Estimated by a model fitted to DFT

{"formula": "zincite (ZnO)", "case": "C_O-Ge_Zn complex", "xc": "ML-hybrid DFT (HSE06)", "remark": "shallow levels aren't counted", "transition level below conduction band (+2/+1) [eV]": 1.82}
{"formula": "polar orthorhombic HfO₂", "sg": "Pca2₁, No. 29", "case": "Al_Hf-Be_Hf complex", "xc": "ML-estimated hybrid DFT (HSE06)", "binding energy (positive if they attract) (Al_Hf(-1) + Be_Hf(0) → Al_Hf–Be_Hf(-1)) [eV]": 1.17}
{"formula": "diamond-cubic Si", "sg": "Fd-3m, No. 227", "case": "silicon-vacancy-assisted migration of silicon-site calcium, q=+2", "xc": "ML-DFT (r2SCAN)", "migration barrier [eV]": 2.33}
{"formula": "monoclinic ZrO₂", "sg": "P2₁/c, No. 14", "case": "As_Zr-Sc_Zr complex", "xc": "surrogate hybrid DFT (HSE06)", "binding energy (positive if they attract) (As_Zr(+1) + Sc_Zr(-1) → As_Zr–Sc_Zr(0)) [eV]": 0.35}
{"formula": "cubic Y₂O₃", "case": "Be_Y-Si_Y complex", "xc": "ML-predicted hybrid DFT (HSE06)", "binding energy (positive if they attract) (Be_Y(-1) + Si_Y(+1) → Be_Y–Si_Y(0)) [eV]": 0.89}
{"formula": "4H-SiC", "sg": "P6₃mc, No. 186", "case": "Ga_C-O_Si complex", "xc": "estimated hybrid DFT (HSE06)", "binding energy (positive if they attract) (between neutral defects) [eV]": 2.95}
{"formula": "wurtzite GaN", "sg": "P6₃mc, No. 186", "case": "Ag_Ga-Cᵢ complex", "xc": "ML-estimated hybrid DFT (HSE06)", "remark": "shallow levels aren't counted", "transition level above valence band (+1/0) [eV]": 0.79}
{"formula": "alpha-Al₂O₃", "sg": "R-3c, No. 167", "case": "N_O-Mnᵢ complex", "xc": "estimated hybrid DFT (HSE06)", "binding energy (positive if they attract) (between neutral defects) [eV]": 3.75}